Machine-learning estimates, not calculations

ML-predicted DFT-HSE06 predicts that the Si-Fe pair (Si_O–Fe_i) in monoclinic gallium oxide has an Eb for (Si_O–Fe_i) (q = 0) from Si_O (q = -1) + Fe_i (q = +1) (positive = bound) of 1.28 eV. ML-predicted DFT-HSE06 predicts that the B-Hf pair (B_Si–Hf_Si) in 4H-silicon carbide has an Eb for EF at midgap (positive = bound) of 0.19 eV. ML-DFT-HSE06 predicts that the Ge-Sr pair (Ge_Ga–Sr_Ga) in gallium nitride (GaN) has an Eb for (Ge_Ga–Sr_Ga) (q = +1) from Ge_Ga (q = +1) + Sr_Ga (q = 0) (positive = bound) of 0.28 eV. estimated DFT-HSE06 predicts that the Fe-O pair (Fe_Hf–O_i) in hafnium oxide (HfO2) [#29] has an Eb for EF at midgap (positive = bound) of 0.04 eV. ML-DFT-HSE06 gives the Ag-Ga pair (Ag_Si–Ga_Si) in silicon (Si) an Eb for (Ag_Si–Ga_Si) (q = +1) from Ag_Si (q = +1) + Ga_Si (q = -1) + h⁺ (positive = bound) of 1.28 eV. ML-DFT-HSE06 predicts that the Cl-Re pair (Cl_P–Re_In) in indium phosphide (InP) has an Eb for (Cl_P–Re_In) (q = 0) from Cl_P (q = 0) + Re_In (q = 0) (positive = bound) of 0.79 eV. ML-predicted DFT-HSE06 gives the F-Hf pair (F_O–Hf_Zn) in zinc oxide (ZnO) an Eb for neutral defects (positive = bound) of -0.76 eV.